Surrogate-model predictions

According to ML-estimated HSE06, Al-site Mo adjacent to Al-site Li (Mo_Al–Li_Al) in wurtzite aluminum nitride (P6₃mc) has a binding energy of the complex ((Li_Al–Mo_Al)⁻¹ from Li_Al⁻² + Mo_Al⁺¹, energy released on pairing) of 1.33 eV.

According to ML-predicted HSE06, Hf-site Cu adjacent to O-site C (Cu_Hf–C_O) in HfO₂ (hafnium dioxide) (Pca2₁) has a binding energy of the complex ((C_O–Cu_Hf)⁻³ from C_O⁰ + Cu_Hf⁻³, energy released on pairing) of 1.23 eV.

According to estimated HSE06, W on Ga's site next to a vacancy of N in wurtzite GaN (P63mc) has a binding energy of the complex ((W_Ga–V_N)⁺⁴ from W_Ga⁺³ + V_N⁺¹, energy released on pairing) of -1.18 eV.

At the ML-HSE06 level, a Cu interstitial adjacent to Al-site Si (Cuᵢ–Si_Al) in alpha-aluminium oxide shows a binding energy of the complex (neutral defects, energy released on pairing) of 3.42 eV.

According to surrogate HSE06, Y on Si's site next to interstitial Na in diamond cubic Si (Fd-3m) has a binding energy of the complex ((Y_Si–Naᵢ)⁺² from Y_Si⁺¹ + Naᵢ⁺¹, energy released on pairing) of 0.18 eV.

According to ML-predicted HSE06, a Cu interstitial adjacent to Hf-site Sc (Cuᵢ–Sc_Hf) in ordered Hf₀.₅Zr₀.₅O₂ (Pc) (ordered arrangement of the alloy atoms) has a binding energy of the complex ((Sc_Hf–Cuᵢ)⁻² from Sc_Hf⁻¹ + Cuᵢ⁻¹, energy released on pairing) of 0.13 eV.

According to ML-HSE06, N on Si's site next to interstitial Cr in 4H-SiC (P63mc) has a binding energy of the complex (EF at the VBM, energy released on pairing) of 0.09 eV.

According to estimated HSE06, an O vacancy adjacent to Mg-site Sr (V_O–Sr_Mg) in MgO (magnesia) (Fm3̄m) has a binding energy of the complex ((Sr_Mg–V_O)⁺¹ from Sr_Mg⁰ + V_O⁺¹, energy released on pairing) of 0.54 eV.

According to ML-HSE06, a Cl interstitial adjacent to In-site Nb (Clᵢ–Nb_In) in cubic indium sesquioxide has a binding energy of the complex ((Nb_In–Clᵢ)⁺³ from Nb_In⁺² + Clᵢ⁺¹, energy released on pairing) of -0.54 eV.

According to estimated HSE06, Ga-site Sn adjacent to O-site Si (Sn_Ga–Si_O) in β-gallia has a binding energy of the complex ((Si_O–Sn_Ga)⁰ from Si_O⁻¹ + Sn_Ga⁺¹, energy released on pairing) of 0.7 eV.

At the ML-predicted HSE06 level, O-site S adjacent to Si-site Li (S_O–Li_Si) in alpha-quartz silicon dioxide shows a binding energy of the complex ((Li_Si–S_O)⁺² from Li_Si⁺¹ + S_O⁺¹, energy released on pairing) of 7.17 eV.

At the estimated HSE06 level, a N vacancy adjacent to Si-site Sn (V_N–Sn_Si) in β-silicon nitride shows a binding energy of the complex ((Sn_Si–V_N)⁻¹ from Sn_Si⁰ + V_N⁻¹, energy released on pairing) of 2.24 eV.